ML estimates for known or invented materials (not first-principles results)

Formula  Method  Remark  Valence-band offset (first layer minus the second layer) [eV]
Zn₀.₃₁₂₅Cd₀.₆₈₇₅Se–In₀.₃₁₂₅Ga₀.₆₈₇₅As₀.₅Sb₀.₅ heterointerface, coherently strained to (001)-oriented GaAs  ML-HSE06 + spin-orbit coupling  this method failed a lab check  -1.41
In₀.₃₇₅Ga₀.₆₂₅As–Al₀.₇₅Ga₀.₂₅As heterointerface, coherently strained to (001)-oriented GaAs  ML-HSE06 + spin-orbit coupling  this method failed a lab check  0.58
GaAs₀.₂₅Sb₀.₇₅–GaAs₀.₈₁₂₅Sb₀.₁₈₇₅ heterointerface, coherently strained to (001)-oriented In₀.₈₇₅Ga₀.₁₂₅As  ML-HSE06 + spin-orbit coupling  this method failed a lab check  0.11
GaAs₀.₁₂₅P₀.₈₇₅–Al₀.₁₈₇₅Ga₀.₈₁₂₅As₀.₃₁₂₅P₀.₆₈₇₅ heterointerface, coherently strained to (110)-oriented Ge  ML-HSE06 + spin-orbit coupling  this method failed a lab check  0.03
Al₀.₆₂₅Ga₀.₃₇₅N–In₀.₁₂₅Al₀.₃₁₂₅Ga₀.₅₆₂₅N heterointerface, coherently strained to (10−10)-oriented In₀.₁₈₇₅Ga₀.₈₁₂₅N  ML-HSE06 + spin-orbit coupling  this method failed a lab check  -0.15
Si₀.₆₂₅Ge₀.₂₅Sn₀.₁₂₅–Si₀.₀₉₃₇₅Ge₀.₈₁₂₅Sn₀.₀₉₃₇₅ heterointerface, coherently strained to (001)-oriented Si₀.₂₅Ge₀.₇₅  ML-HSE06 + spin-orbit coupling  this method failed a lab check  -0.46
GaAs₀.₈₇₅P₀.₁₂₅–In₀.₁₂₅Ga₀.₈₇₅As₀.₈₇₅P₀.₁₂₅ heterointerface, coherently strained to (110)-oriented Ge  ML-HSE06 + spin-orbit coupling  this method failed a lab check  -0.04
In₀.₃₇₅Ga₀.₆₂₅As–In₀.₁₂₅Al₀.₆₈₇₅Ga₀.₁₈₇₅As₀.₃₁₂₅P₀.₆₈₇₅ heterointerface, coherently strained to (001)-oriented GaP  ML-HSE06 + spin-orbit coupling  this method failed a lab check  0.94
AlAs₀.₄₃₇₅P₀.₅₆₂₅–Al₀.₉₃₇₅Ga₀.₀₆₂₅As₀.₇₅Sb₀.₂₅ heterointerface, coherently strained to (001)-oriented GaAs  ML-HSE06 + spin-orbit coupling  this method failed a lab check  -0.75
In0.5Ga0.5P/In0.0625Al0.8125Ga0.125As on In0.0625Al0.9375As(001)  ML-HSE06 + spin-orbit coupling  this method failed a lab check  -0.02
CdSe–In₀.₃₁₂₅Ga₀.₆₈₇₅Sb heterointerface, coherently strained to (001)-oriented InP  ML-HSE06 + spin-orbit coupling  this method failed a lab check  -1.65
InAs₀.₆₂₅P₀.₃₇₅–In₀.₃₇₅Al₀.₆₂₅As heterointerface, coherently strained to (001)-oriented InP  ML-HSE06 + spin-orbit coupling  this method failed a lab check  0.23
ZnSe₀.₇₅Te₀.₂₅–Al₀.₁₂₅Ga₀.₈₇₅As₀.₀₆₂₅Sb₀.₉₃₇₅ heterointerface, coherently strained to (110)-oriented Ge  ML-HSE06 + spin-orbit coupling  this method failed a lab check  -1.53
AlAs₀.₈₇₅P₀.₁₂₅–In₀.₀₆₂₅Ga₀.₉₃₇₅As₀.₆₈₇₅Sb₀.₃₁₂₅ heterointerface, coherently strained to (001)-oriented GaSb  ML-HSE06 + spin-orbit coupling  this method failed a lab check  -0.67
In₀.₁₂₅Al₀.₈₇₅As₀.₃₁₂₅P₀.₆₈₇₅–GaP heterointerface, coherently strained to (110)-oriented Ge  ML-HSE06 + spin-orbit coupling  this method failed a lab check  -0.41
GaAs–InAs₀.₇₅Sb₀.₂₅ heterointerface, coherently strained to (110)-oriented GaAs  ML-HSE06 + spin-orbit coupling  this method failed a lab check  -0.80
Si–MgS heterointerface, coherently strained to (001)-oriented GaAs  ML-HSE06 + spin-orbit coupling  this method failed a lab check  2.28
In0.6875Ga0.3125As/Al0.9375Ga0.0625As0.8125Sb0.1875 on In0.75Al0.25As(001)  ML-HSE06 + spin-orbit coupling  this method failed a lab check  0.12
Al₀.₈₁₂₅Ga₀.₁₈₇₅As₀.₂₅Sb₀.₇₅–In₀.₆₂₅Al₀.₁₈₇₅Ga₀.₁₈₇₅As₀.₁₂₅Sb₀.₈₇₅ heterointerface, coherently strained to (001)-oriented In₀.₂₅Ga₀.₇₅Sb  ML-HSE06 + spin-orbit coupling  this method failed a lab check  -0.29
Al₀.₇₅Ga₀.₂₅As–Si₀.₀₆₂₅Ge₀.₉₃₇₅ heterointerface, coherently strained to (001)-oriented Si  ML-HSE06 + spin-orbit coupling  this method failed a lab check  -1.01
In₀.₀₆₂₅Al₀.₉₃₇₅N–In₀.₀₆₂₅Al₀.₀₆₂₅Ga₀.₈₇₅N heterointerface, coherently strained to (0001)-oriented Al₀.₆₈₇₅Ga₀.₃₁₂₅N  ML-HSE06 + spin-orbit coupling  this method failed a lab check  -0.73
Ge–MgS₀.₈₁₂₅Se₀.₁₈₇₅ heterointerface, coherently strained to (001)-oriented GaAs  ML-HSE06 + spin-orbit coupling  this method failed a lab check  2.51
In₀.₀₆₂₅Ga₀.₉₃₇₅As–AlP heterointerface, coherently strained to (001)-oriented GaAs  ML-HSE06 + spin-orbit coupling  this method failed a lab check  0.95
In₀.₆₈₇₅Al₀.₃₁₂₅As₀.₈₇₅P₀.₁₂₅–In₀.₅Al₀.₃₇₅Ga₀.₁₂₅As heterointerface, coherently strained to (001)-oriented AlAs  ML-HSE06 + spin-orbit coupling  this method failed a lab check  0.04